The ML-estimated volume per atom of La2YO4Br is close to 17.95 Å³.